Rough figures, taken from calculations and perturbed at random

{"formula": "4H-silicon carbide", "case": "F interstitial defect adjacent to a vanadium dopant on a Si site", "xc": "approximate hybrid DFT (HSE06)", "complex binding energy (positive means attraction) for n-type limit, EF = Ec [eV]": -0.01}
{"formula": "CaF2", "case": "-2 state of Zn(Ca) diffusing via V(Ca), fluorite-type", "xc": "approximate r2SCAN", "hopping barrier for long-range diffusion (in all three dimensions) [eV]": 2.53}
{"formula": "diamond", "case": "substitutional germanium on the carbon sublattice next to a S_C substitution", "xc": "approximate HSE06", "association energy for Ge_C(0) + S_C(+2) → Ge_C–S_C(+2) [eV]": -0.71}
{"formula": "α-Al2O3", "case": "C on the O site next to a Zn atom occupying an Al site", "xc": "approximate HSE06", "remark": "C_O–Zn_Al(+3) has rearranged away from the named sites", "+3/+2 level, VBM-referenced [eV]": 3.19}
{"formula": "polar orthorhombic HfO2", "case": "Zr_Hf-H_i pair", "xc": "approximate HSE06", "binding energy of the neutral pair [eV]": -0.08}
{"formula": "rutile GeO2", "case": "As substituting for Ge and a single O vacancy on neighbouring sites", "xc": "approximate HSE06", "position of the +1/-1 level above the VBM [eV]": 3.69}
{"formula": "wurtzite ZnO", "case": "N at an O site beside N at an O site", "xc": "approximate HSE06", "binding energy when E_F lies at mid-gap [eV]": 1.93}
{"formula": "beta-Ga2O3", "case": "F on O's site next to F on O's site", "xc": "approximate HSE06", "remark": "at or just beyond a band edge in HSE06", "ε(+2/0) referenced to the valence band edge [eV]": 4.58}
{"formula": "alpha-quartz SiO2", "case": "complex of the Sn-on-Si substitution and Mg at a site normally held by Si at nearest-neighbour separation", "xc": "approximate HSE06", "remark": "the host may rearrange around Mg_Si–Sn_Si(+2); the host may rearrange around Mg_Si(+1); a lower state of Mg_Si(+1) may be missing", "complex binding energy, Mg_Si(+1) + Sn_Si(0) + h⁺ → Mg_Si–Sn_Si(+2) [eV]": 0.74}
{"formula": "rhombohedral LaAlO3", "case": "one Mg atom in place of a host Al atom and N occupying one O site on neighbouring sites", "xc": "approximate HSE06", "transition level above valence band (+3/+2) [eV]": 1.06}
{"formula": "m-ZrO2", "case": "Hf on Zr's site next to Si on Zr's site", "xc": "approximate HSE06", "Fermi-level-dependent binding energy at the host's own trapped hole's level [eV]": 0.31}
{"formula": "Hf0.5Zr0.5O2 in hafnia's polar orthorhombic form, with Hf and Zr in alternate (001) planes", "case": "complex of La at a Zr site and a vacancy on the O site", "xc": "approximate HSE06", "neutral-state association energy [eV]": 4.41}